Estimated by a model fitted to DFT

hexagonal NbN(10-10) on a tetragonal BaHI(001) substrate by ML-r2SCAN+rVV10 (remark: this method failed a lab check: work of separation) -> work of separation 0.29 J/m²
body-centered cubic W(100) on a tetragonal ZnF2(100) substrate by ML-r2SCAN+rVV10 (remark: this method failed a lab check: work of separation) -> work of separation 2.27 J/m²